CaSi/4H-SiC(0001) by ML-r²SCAN → γ_int 1.91 J/m2